{"compound": "Mo2CrIr5", "space_group": "Amm2", "method": "ML-DFT (r2SCAN)", "estimated bandgap [eV]": 0.0}
{"compound": "ZnBeSe2", "space_group": "P41212", "system": "(110) face", "method": "ML-DFT (r2SCAN)", "ionization potential (IP) [eV]": 6.2}
{"compound": "Si72C18H10 glass (2.102 g/cc)", "method": "ML-r2SCAN+rVV10", "remark": "a learned potential made the glass", "ΔE_f [eV per atom]": 0.3}
{"compound": "Ga3Ti–a-Al2O3 interface", "method": "ML-DFT (r2SCAN)", "remark": "a learned potential made the glass; this method failed a lab check", "EWF [eV]": 4.1}
{"compound": "Sc3VO6", "space_group": "Ia-3", "method": "ML-r2SCAN+rVV10", "bulk modulus [GPa]": 192}
{"compound": "PbTiO3/Ba0.5Sr0.5Hf0.25Ti0.75O3 interface grown on KNb0.5Sb0.5O3(001)", "method": "an ML model of a dielectric-dependent hybrid+SOC", "remark": "this method failed a lab check", "ΔE_v (first layer relative to the second layer) [eV]": 1.0}
{"compound": "CsTlI4", "space_group": "P21/c", "method": "ML-r2SCAN+rVV10", "hole effective mass m_p* [m₀]": 1.7}
{"compound": "Ca3BiN", "space_group": "Pm-3m", "system": "Ge_Bi defect", "method": "ML-hybrid DFT (HSE06)", "remark": "further charges may be stable", "acceptor ionization energy (0/-) [eV]": 0.1}
{"compound": "Pd7Bi2Te", "space_group": "I4/mmm", "method": "ML-DFT (r2SCAN)", "unscreened plasma frequency [eV]": 4.4}
{"compound": "Fm-3m Au(100) on Amm2 KNbO3(100), fit 2", "method": "ML-r2SCAN+rVV10 with HSE06 band edges", "remark": "this method failed a lab check", "n-type Schottky barrier [eV]": 0.8}
{"compound": "KPbPSe4", "space_group": "P21/m", "method": "ML-r2SCAN and r2SCAN+rVV10", "optical dielectric constant": 6.4}
{"compound": "TbVO4(100) covered by IrGe(001)", "method": "ML-r2SCAN+rVV10", "remark": "this method failed a lab check", "work of separation per unit area [J/m^2]": 0.8}
{"compound": "KAlTlFeF10", "space_group": "P-1", "method": "ML-r2SCAN+U+rVV10", "E_f [eV per atom]": -2.9}
{"compound": "ZrI2Cl2", "space_group": "P2/c", "method": "ML-r2SCAN+rVV10", "E_f [eV per atom]": -1.6}
{"compound": "Si0.4375Ge0.5625/Si0.5625Ge0.4375 on Si0.75Ge0.25(110)", "method": "ML-HSE06+SOC", "remark": "this method failed a lab check", "ΔE_c (second layer relative to the first layer) [eV]": 0.0}
{"compound": "monolayer HfS2 on VN(100)", "method": "ML-r2SCAN+rVV10", "work per unit area to rigidly separate the interface [J/m^2]": 0.8}
{"compound": "LaYTe3Se3", "space_group": "Pm-3n", "method": "ML-DFT (PBEsol)", "room-temperature resistivity [μΩ cm]": 37}
{"compound": "85.6HfO2–11.3ZrO2–3.1Ta2O5 glass (mol%)", "method": "ML-r2SCAN+rVV10", "remark": "a learned potential made the glass", "density [g cm⁻³]": 9.0}
{"compound": "ScTaGe", "space_group": "P4/nmm", "method": "ML-DFT (r2SCAN)", "E_f [eV per atom]": -0.7}
{"compound": "As30Bi48Se22 glass", "method": "ML-r2SCAN with HSE06's shift", "remark": "a learned potential made the glass; this method failed a lab check", "estimated E_g (Tauc) [eV]": 0.7}
{"compound": "amorphous Y69Na16Bi15 oxynitride with 30% N", "method": "ML-r2SCAN+rVV10", "remark": "a learned potential made the glass", "density [g cm⁻³]": 5.4}
{"compound": "Ga0.125Al0.875As/Al0.5625Ga0.4375As0.8125P0.1875 interface grown on GaAs(001)", "method": "ML-HSE06+SOC", "remark": "this method failed a lab check", "ΔE_c (second layer relative to the first layer) [eV]": 0.1}
{"compound": "ScCu6Au6", "space_group": "Immm", "method": "ML-DFT (r2SCAN)", "unscreened plasma frequency [eV]": 5.1}
{"compound": "P63/mmc V2GaC(0001) on F-43m LuNiSb(110)", "method": "ML-r2SCAN+rVV10 with HSE06 band edges", "remark": "this method failed a lab check", "n-type Schottky barrier [eV]": 0.2}